These calculated values have been blurred a little, so none is exact.

The predicted Ev(La2Zr2O7) - Ev(RbDyO2) for La2Zr2O7 (110) [Fd-3m] deposited on RbDyO2 (10-14) [R-3m] (remark: 4f levels left out), using approximate r2SCAN+rVV10 with HSE06 band edges, is -1.47 eV.
Question: For SrZrO3 (110) [Pm-3m] deposited on GaF3 (10-14) [R-3c], what is the Ev(SrZrO3) - Ev(GaF3) in approximate r2SCAN+rVV10 with HSE06 band edges? Answer: 2.9 eV.
The short answer is that the approximate r2SCAN+rVV10 with HSE06 band edges Ev(HfSiO4) - Ev(CaF2) for HfSiO4 (100) [I41/amd] deposited on CaF2 (111) [Fm-3m] is 0.9 eV.
Here the Ev(NiF2) - Ev(GeTe) for NiF2 (100) [P42/mnm] deposited on GeTe (100) [Fm-3m] is given by approximate r2SCAN+rVV10 with HSE06 band edges as about -4.60 eV.
For the Ev(TiO2) - Ev(Pr2O3) for TiO2 (101) [I41/amd] deposited on Pr2O3 (0001) [P-3m1] (remark: 4f levels left out), the approximate r2SCAN+rVV10 with HSE06 band edges value is about -0.3 eV.
Result for InGa3N4 (010) [Cm] [wurtzite (11-20)] deposited on SiS2 (010) [Ibam], approximate r2SCAN+rVV10 with HSE06 band edges level, Ev(InGa3N4) - Ev(SiS2): 1.5 eV.
In this work, the Ev(FeP2) - Ev(LiCl) for FeP2 (101) [Pnnm] deposited on LiCl (100) [Fm-3m] at the approximate r2SCAN+rVV10 with HSE06 band edges level is 3.52 eV.
Density functional theory with approximate r2SCAN+rVV10 with HSE06 band edges puts the Ev(Ca3SiO) - Ev(GaP) for Pnma Ca3SiO(100) on F-43m GaP(110) at about 0.86 eV.
Density functional theory with approximate r2SCAN+rVV10 with HSE06 band edges puts the Ev(BaSrTi2O6) - Ev(CaSnO3) for BaSrTi2O6 (100) [I4mm] [perovskite (110)] deposited on CaSnO3 (10-14) [R-3] at about 0.01 eV.
Method: approximate r2SCAN+rVV10 with HSE06 band edges; property: Ev(InGaAs2) - Ev(Sc2S3); structure: InGaAs2 (100) [P-4m2] [zincblende (110)] deposited on Sc2S3 (001) [Fddd]; value: 1.48 eV.
Approximate r2SCAN+rVV10 with HSE06 band edges Ev(GdGaO3) - Ev(CuAlS2) for GdGaO3 (100) [Pnma] deposited on CuAlS2 (110) [I-42d] (remark: 4f levels left out): about -3.15 eV.
In the case of Fd-3m C(111) on Fm-3m CeO2(111), the Ev(C) - Ev(CeO2) from approximate r2SCAN+rVV10 with HSE06 band edges is about 1.3 eV.
Estimated Ev(Rb2O) - Ev(Ga2AsP) for Rb2O (110) [Fm-3m] deposited on Ga2AsP (100) [P-4m2] [zincblende (110)] (approximate r2SCAN+rVV10 with HSE06 band edges): 1.17 eV.
For PtAs2 (100) [Pa-3] deposited on YInO3 (10-10) [P63cm], we find the approximate r2SCAN+rVV10 with HSE06 band edges Ev(PtAs2) - Ev(YInO3) to be about 2.18 eV.
Our approximate r2SCAN+rVV10 with HSE06 band edges estimate of the Ev(MgB7) - Ev(CaNb2O4) for Imma MgB7(001) on Pbcm CaNb2O4(010) is about -0.74 eV.
In this work, the Ev(CsAgO) - Ev(KH) for CsAgO (110) [I4/m] deposited on KH (110) [Fm-3m] at the approximate r2SCAN+rVV10 with HSE06 band edges level is about 0.3 eV.
Within the approximate r2SCAN+rVV10 with HSE06 band edges approximation, the Ev(LaAlO3) - Ev(InP) for LaAlO3 (110) [Pm-3m] deposited on InP (110) [F-43m] takes the value about -2.3 eV.
For Pr2O2Se (01-11) [P-3m1] deposited on AlInP2 (001) [P-4m2] [zincblende (100)] (remark: 4f levels left out), the Ev(Pr2O2Se) - Ev(AlInP2) expected from approximate r2SCAN+rVV10 with HSE06 band edges is -0.90 eV.
